YTe2 (space group Cmce, #64) | ML-r2SCAN+rVV10 | mean atomic volume: 32 Å^3/atom
Mo4Rh4Ag5 (space group I4/m, #87) | ML-r2SCAN meta-GGA | mean atomic volume: 16 Å^3/atom
La4TiN (space group Cmcm, #63) | ML-r2SCAN meta-GGA | mean atomic volume: 28 Å^3/atom
Hf5Te4 (space group I4/m, #87) | ML-r2SCAN+rVV10 | mean atomic volume: 24 Å^3/atom